Output of a DFT surrogate for possibly hypothetical materials (not calculations):

rutile-structured ZnF2(110) with a Co(0001) overlayer / ML-r2SCAN+rVV10 with HSE06 band edges / electron barrier height: 1.70 eV
Ca16Al12Si in Cm / ML-r2SCAN meta-GGA / predicted VBM–CBM gap: 0.00 eV
FeSe in P-6m2 / ML-r2SCAN+rVV10 / isotropic average of the lattice thermal conductivity tensor at 300 K without isotopic disorder (phonon Boltzmann equation, r2SCAN meta-GGA): 4.6 W/mK
H in Al at 450 K / ML-r2SCAN meta-GGA / Gibbs free energy of grain boundary segregation: -0.21 eV
InAs/InAs0.125P0.75Sb0.125 heterojunction, pseudomorphic on GaSb(110) / ML-HSE06+SOC (remark: this method failed a lab check) / CBM of InAs0.125P0.75Sb0.125 relative to InAs: 0.23 eV
Er12Co2Si8Ni39N12 in P-1 / ML-r2SCAN meta-GGA (remark: 4f levels left out) / predicted VBM–CBM gap: 0.00 eV
ZrVO4 (100) surface in I41md / ML-r2SCAN meta-GGA / surface energy per unit area: 0.64 J/m^2
Ga2Si2O7 in Fdd2 / ML-r2SCAN meta-GGA (remark: without LO-TO splitting) / highest phonon wavenumber at q = 0 (without LO–TO splitting): 1118 cm⁻¹
Al0.9375Ga0.0625N/Al0.4375In0.5625N heterojunction, pseudomorphic on Al0.5625Ga0.4375N(0001) / ML-HSE06+SOC (remark: this method failed a lab check) / CBM of Al0.4375In0.5625N relative to Al0.9375Ga0.0625N: -1.58 eV
Ba3LaSi10Pt12 in C2/m / ML-r2SCAN meta-GGA / predicted VBM–CBM gap: 0.00 eV
Cd7In28P28Rh2S10 in R3m / ML-r2SCAN and r2SCAN+rVV10 / εs: 12.7
Sc5As2P2 in P21/m / ML-r2SCAN meta-GGA / bulk elastic modulus: 88 GPa